| Formula | Space group | Theory | Cohesive energy of the solid [eV per atom] |
|---|---|---|---|
| Ca2 Cu3 In1 | #69 | ML-r²SCAN | 3.18 |
| Cr1 K5 Se6 | #12 | ML-r²SCAN | 2.92 |
| Co3Al2Ge3 | P-1 | ML-r²SCAN | 4.32 |
| AgPS3 | Pnma | ML-r²SCAN+rVV10 | 3.34 |